Estimates, from a fitted model

Columns: ML-estimated thermal conductivity [W/(m K)]; ML-estimated Young modulus [GPa]; ML-estimated incompressibility [gigapascals]; ML-estimated melting point [kelvins]; ML-estimated Debye temperature [K]
AgAlFe4S8 | 2.18 78 77 1263 324
Eu0.9Ba0.1O | 1.87 127 100 2205 333
SiHgIO5 | 1.34 72 58 966 262
As0.98Cu0.02F3 | 1.26 16.8 10 342 190
BeAl1.98Cr0.02O4 | 28.6 397 240 2227 1045
BeAl1.93Cr0.07O4 | 21.3 375 240 2222 1015
Al2Si2O7 | 9.7 234 160 1817 805
Gd0.9Y0.1AlO3 | 5.1 293 200 2217 607
ScNiPO5 | 5.1 183 130 1807 611
Ba3Eu2O5Cl2 | 2.29 79 63 1738 259
Cd0.71Mn0.29Te | 1.79 35.5 38 1173 157
Mg0.03Zn0.97Cd2Se3 | 2.95 51 56 1430 205
Gd4GaHO8 | 1.98 149 140 1933 381
P-1 S3Se4F | 1.19 18.7 14 399 158
FeSnSe3 | 2.49 44.4 33 1036 186
Zr3As4 | 3.50 151 120 1996 338
In2Ag2Ru3S10 | 1.87 91 90 1225 275
La3Eu3NbCr3O16 | 2.84 190 160 2144 428
KLaTi2S6 | 0.73 58 41 1330 281
NaTl4I5 | 0.292 18.4 16 653 104
CrCd2Sb2 | 1.71 57 55 985 183
cesium tellurate | 1.21 27.0 23 1038 172
SiCdSb2 | 4.68 64 56 824 223
I-4 Be(LuTe2)2 | 1.33 49.8 37 1496 176